Estimates, from a fitted model

For each compound: ML-estimated C_11 [GPa]; ML-estimated volume per atom [Å³]; ML-estimated Young's modulus [gigapascals]; ML-estimated formation enthalpy [eV per atom]; ML-estimated melting temperature [K]
La3C2 = 93 25 53 -0.37 1594
Kr0.9Cr0.1 [Fm-3m] = 8.1 41 7.0 -0.52 196
V0.25Mo0.75 = 423 15.0 286 -0.10 2456
CeFeAsPb2O5 = 151 15.6 96 -1.89 1430
GaRuSm = 161 19.5 111 -0.59 1417
F = 6.3 15.2 8.9 -0.22 78.0
S6SrV2 = 68 22 44.7 -1.14 1225
ordered K0.5Rb0.5Br [Fm-3m] = 34.2 39 17.9 -2.03 926
V0.8Nb0.2 = 229 14.7 106 -0.07 1966
Cd2Ge = 90 23 66 0.01 711
HgNi2Se3 = 103 18.7 66 -0.32 1038
BCa9P7 = 98 24 68 -1.19 1654
CeIn5Ni [P4/mmm] = 127 23 96 -0.40 1241
Ho6PbS10 = 118 22 92 -2.09 1757
Co0.98Mn0.02F2 = 123 11.7 92 -2.36 1340
BO6PdSb = 281 10.8 197 -1.50 1301
Mn2.9205Co0.0295Ga = 150 13.7 162 -0.18 1348
Nb3.6Si0.4 = 271 17.6 185 -0.18 2241
Ti3Si = 214 15.9 185 -0.52 1998
Ti6Fe6Re2O25 = 261 11.1 165 -2.40 1516
Al0.752Co6.32W0.88Ga0.048 [Pm-3m] = 268 11.6 259 -0.09 1549
Be2Si = 239 11.7 239 -0.08 1617
Ti1.3Ni0.7 = 199 15.0 133 -0.27 1488
Ga3K2Ru3 = 109 23 58 -0.12 1115